Estimated by a model fitted to DFT

Crystal	Symmetry	System	Theory	Remark	Result
HfZrO4	Pc	Ti on Hf's site next to Zn on Zr's site, an ordered alloy	ML-estimated HSE06	-	binding energy (positive if they attract) (Ti_Hf(0) + Zn_Zr(-2) → Ti_Hf–Zn_Zr(-2)) 0.29 eV
polar orthorhombic HfO2	-	F interstitial as a nearest neighbour of one C atom in place of a host O atom	ML-predicted HSE06	-	binding energy (positive if they attract) (C_O(+1) + F_i(-1) → C_O–F_i(0)) 1.56 eV
alpha-quartz SiO2	P3221	hafnium at a silicon site paired with selenium substituting for oxygen	estimated HSE06	shallow levels aren't counted	transition level above valence band (+4/+3) 0.15 eV
α-Al2O3	-	Li_Al-Ti_Al complex	ML-HSE06	-	binding energy (positive if they attract) (Fermi level at the valence band's top) -0.26 eV
rutile TiO2	P42/mnm	1NN complex of an extra N atom between lattice sites with K substituting for Ti	surrogate HSE06	-	binding energy (positive if they attract) (K_Ti(-3) + N_i(+1) → K_Ti–N_i(-2)) 0.57 eV
diamond-cubic Ge	-	nearest-neighbour pair of a single O atom replacing Ge and the Sb_Ge substitutional defect	ML-estimated HSE06	shallow levels aren't counted	E_C − ε(+1/-1) 0.24 eV
ZrO2	P42/nmc	chlorine hopping via vacancies, tetragonal, on O's site, paired with a vacancy of O, charge +1	surrogate HSE06	-	diffusion barrier 2.72 eV
4H-SiC	-	fluorine on the carbon site next to a C_i interstitial	ML-HSE06	shallow levels aren't counted	(+2/+1) level measured from the valence band maximum 0.13 eV
Si-I	-	interstitial Fe next to an extra, interstitial Li atom	ML-predicted HSE06	-	binding energy (Fermi level at mid-gap) 0.01 eV
zinc-blende GaAs	-	F at a site normally held by As and a single Mg atom replacing Ga side by side	ML-predicted HSE06	-	binding energy of the complex formed via F_As(0) + Mg_Ga(-1) → F_As–Mg_Ga(-1) 1.15 eV
wurtzite ZnO	-	Ge substituting Zn and migrating via a Zn vacancy in charge state 0	ML-predicted r2SCAN	-	migration enthalpy 1.72 eV
alpha-GaN	-	C on the N sublattice adjacent to the C interstitial	surrogate HSE06	shallow levels aren't counted	transition level above valence band (+2/+1) 0.1 eV
zinc-blende SiGe	-	O interstitial directly beside O occupying one Si site, an ordered alloy	ML-predicted HSE06	shallow levels aren't counted	E(+1/0) − E_VBM 0.24 eV
bixbyite In2O3	-	nearest-neighbour configuration of Se on the O sublattice and the Hf-on-In substitution	ML-HSE06	shallow levels aren't counted	transition level above valence band (+3/+1) 1.01 eV
β-Si3N4	-	single Be interstitial directly beside one Sr atom in place of a host Si atom	ML-HSE06	-	binding energy associated with Sr_Si(-2) + Be_i(0) → Sr_Si–Be_i(-2) 0.77 eV
diamond	-	complex of Ge at a C site and a Mn interstitial	ML-estimated HSE06	-	pair binding energy (Ge_C(0) + Mn_i(+1) → Ge_C–Mn_i(+1)) 0.44 eV
Ga2O3	C2/m	Sc in interstitial configuration carrying total charge +3, β-phase	ML-estimated r2SCAN	-	kinetic barrier to long-range diffusion 0.76 eV
YF3	-	N_F-V_F pair, q = -3, orthorhombic	estimated r2SCAN	-	diffusion barrier 2 eV
2H-WSe2	P63/mmc	Nb_W-Ta_W complex	ML-HSE06	-	complex binding energy, Nb_W(-1) + Ta_W(-1) → Nb_W–Ta_W(-2) -0.6 eV
c-BN	-	Sr substituting for B and interstitial H on neighbouring sites	surrogate HSE06	-	binding energy (positive if they attract) (Sr_B(-1) + H_i(-1) → Sr_B–H_i(-2)) 0.06 eV
HfSiO4	-	interstitial P atoms with charge +3, zircon-type	ML-estimated r2SCAN	-	kinetic barrier to long-range diffusion 1.83 eV
rock-salt ZrN	-	vacancy-mediated Nb_N (V_N partner)	ML-predicted r2SCAN	-	migration barrier 3.92 eV